* IrCa [Pmma]: ML-r²SCAN net magnetization 0.000 μB/atom